# Predictions of a model fitted to DFT

ML-r2SCAN with HSE06 band edges gives a Zr vacancy (V(Zr)) in strontium zirconium trioxide (SrZrO3) (R-3c) (under the most favorable growth conditions for the defect) (remark: further charges may be stable) an E_form (E_F at midgap) of 2.5 eV.
ML-r2SCAN+rVV10 with HSE06 band edges predicts that La incorporated on the Hg sublattice (La(Hg)) in cinnabar-type mercury(II) telluride (under the most favorable growth conditions for the defect) (remark: further charges may be stable) has an E_form (E_F at midgap) of 1.1 eV.
ML-r2SCAN with HSE06 band edges gives Ca vacancy in Ca5Si3O11 (P-1) (in the growth that favours it most) (remark: further charges may be stable) an E_form (E_F at midgap) of 0.2 eV.
ML-r2SCAN with HSE06 band edges gives an As vacancy (V(As)) in Mg2ScO2(AsO4) (Cmc21) (under the most favorable growth conditions for the defect) (remark: further charges may be stable) an E_form (E_F at midgap) of 6.4 eV.
ML-r2SCAN with HSE06 band edges predicts that C incorporated on the N sublattice (C(N)) in strontium nitride fluoride (Sr2NF) (Fd-3m) (under the most favorable growth conditions for the defect) (remark: further charges may be stable) has an E_form (E_F at midgap) of 2.8 eV.
an ML model of the study of a defect (r2SCAN, against HSE06's band edges) gives interstitial Li (Li(i)) in magnesium molybdate (MgMoO4) (P2/c) (remark: further charges may be stable) a ΔH_f of the defect at E_F = E_VBM + E_g/2 in its most favorable growth limit of -0.6 eV.
ML-r2SCAN+rVV10 with HSE06 band edges gives P incorporated on the S sublattice (P(S)) in Mg3Se2S (Cc) (under the most favorable growth conditions for the defect) (remark: further charges may be stable) an E_form (E_F at midgap) of 1.1 eV.
ML-r2SCAN with HSE06 band edges gives N on P's site in Na2Mg2B12AsP3 (P4mm) (in the growth that favours it most) (remark: further charges may be stable) an E_form (E_F at midgap) of 2.4 eV.
an ML model of the study of a defect (r2SCAN, against HSE06's band edges) gives K on Ba's site in Ba3SrTi4O12 (I4mm) (remark: further charges may be stable) a ΔH_f of the defect at E_F = E_VBM + E_g/2 in its most favorable growth limit of 0.1 eV.
ML-r2SCAN+rVV10 with HSE06 band edges gives interstitial H (H(i)) in AgGa2AsSe2 (I-4m2) (under the most favorable growth conditions for the defect) (remark: further charges may be stable) an E_form (E_F at midgap) of 1.5 eV.
ML-r2SCAN with HSE06 band edges gives Se on the S site (Se(S)) in Ag2Ga2Se3S (C2) (under the most favorable growth conditions for the defect) (remark: further charges may be stable) an E_form (E_F at midgap) of -0.1 eV.
ML-r2SCAN+rVV10 with HSE06 band edges predicts that the Se self-interstitial (Se(i)) in zinc monoselenide (ZnSe) (P63mc) (under the most favorable growth conditions for the defect) (remark: further charges may be stable) has an E_form (E_F at midgap) of 2.3 eV.
an ML model of the study of a defect (r2SCAN, against HSE06's band edges) predicts that interstitial H (H(i)) in CuHg2AlSe4 (I-4) (remark: further charges may be stable) has a ΔH_f of the defect at E_F = E_VBM + E_g/2 in its most favorable growth limit of 1.1 eV.
ML-r2SCAN+rVV10 with HSE06 band edges gives S on the Sb site (S(Sb)) in BiSbS3 (P2/m) (under the most favorable growth conditions for the defect) (remark: further charges may be stable) an E_form (E_F at midgap) of 1.1 eV.
ML-r2SCAN with HSE06 band edges gives the Al self-interstitial (Al(i)) in Al2WO6 (P42/mnm) (under the most favorable growth conditions for the defect) (remark: further charges may be stable) an E_form (E_F at midgap) of -1.0 eV.
an ML model of the study of a defect (r2SCAN, against HSE06's band edges) gives interstitial H (H(i)) in Ca5Sn2N6 (C2/m) (remark: further charges may be stable) a ΔH_f of the defect at E_F = E_VBM + E_g/2 in its most favorable growth limit of 0.2 eV.
ML-r2SCAN with HSE06 band edges predicts that Zn on Se's site in Zn3BeSe4 (I-42m) (in the growth that favours it most) (remark: further charges may be stable) has an E_form (E_F at midgap) of 2.9 eV.
ML-r2SCAN+rVV10 with HSE06 band edges gives an Al vacancy (V(Al)) in Na3AlSb2 (P-1) (under the most favorable growth conditions for the defect) (remark: further charges may be stable) an E_form (E_F at midgap) of 1.1 eV.
an ML model of the study of a defect (r2SCAN, against HSE06's band edges) predicts that P incorporated on the O sublattice (P(O)) in zinc monoxide (ZnO) (P63mc) (remark: further charges may be stable) has a ΔH_f of the defect at E_F = E_VBM + E_g/2 in its most favorable growth limit of 2.7 eV.
ML-r2SCAN with HSE06 band edges gives interstitial H (H(i)) in strontium sulphate (SrSO4) (Pnma) (under the most favorable growth conditions for the defect) (remark: further charges may be stable) an E_form (E_F at midgap) of 1.9 eV.
ML-r2SCAN with HSE06 band edges predicts that Se on the Ga site (Se(Ga)) in Ga2GeSe (I-42d) (under the most favorable growth conditions for the defect) (remark: further charges may be stable) has an E_form (E_F at midgap) of 2.6 eV.
ML-r2SCAN+rVV10 with HSE06 band edges predicts that F incorporated on the Se sublattice (F(Se)) in AsSe2 (C2) (under the most favorable growth conditions for the defect) (remark: further charges may be stable) has an E_form (E_F at midgap) of 1.1 eV.
ML-r2SCAN with HSE06 band edges gives the Nb self-interstitial (Nb(i)) in Ca4Nb2S9 (P21/c) (under the most favorable growth conditions for the defect) (remark: further charges may be stable) an E_form (E_F at midgap) of 1.0 eV.
ML-r2SCAN with HSE06 band edges predicts that a Cu vacancy (V(Cu)) in CuCd2GaS4 (I-42m) (under the most favorable growth conditions for the defect) (remark: further charges may be stable) has an E_form (E_F at midgap) of 0.2 eV.
ML-r2SCAN with HSE06 band edges gives Al incorporated on the Zr sublattice (Al(Zr)) in orthorhombic perovskite lead(II) zirconate (Pbam) (under the most favorable growth conditions for the defect) (remark: further charges may be stable) an E_form (E_F at midgap) of 0.2 eV.
ML-r2SCAN+rVV10 with HSE06 band edges predicts that Sr incorporated on the Ag sublattice (Sr(Ag)) in Ag2Ga2TeSe3 (C2) (under the most favorable growth conditions for the defect) (remark: further charges may be stable) has an E_form (E_F at midgap) of 1.4 eV.
ML-r2SCAN with HSE06 band edges gives Tl incorporated on the P sublattice (Tl(P)) in IrPTe (Pbca) (under the most favorable growth conditions for the defect) (remark: further charges may be stable) an E_form (E_F at midgap) of 2.3 eV.
ML-r2SCAN with HSE06 band edges predicts that Mg incorporated on the Cu sublattice (Mg(Cu)) in copper indium oxide (CuInO2) (P63/mmc) (under the most favorable growth conditions for the defect) (remark: further charges may be stable) has an E_form (E_F at midgap) of 2.0 eV.
ML-r2SCAN with HSE06 band edges predicts that N on O's site in AlTaO4 (C2/m) (in the growth that favours it most) (remark: further charges may be stable) has an E_form (E_F at midgap) of 2.0 eV.
ML-r2SCAN with HSE06 band edges predicts that Ti on Y's site in Y2O3 (Ia-3) (in the growth that favours it most) (remark: further charges may be stable) has an E_form (E_F at midgap) of -0.2 eV.
ML-r2SCAN+rVV10 with HSE06 band edges gives Zn on the Cd site (Zn(Cd)) in MgZnCd2Se4 (I23) (under the most favorable growth conditions for the defect) (remark: further charges may be stable) an E_form (E_F at midgap) of 0.0 eV.
ML-r2SCAN with HSE06 band edges gives Ag incorporated on the Al sublattice (Ag(Al)) in Y2MgAl2W2O13 (R-3) (under the most favorable growth conditions for the defect) (remark: further charges may be stable) an E_form (E_F at midgap) of 2.6 eV.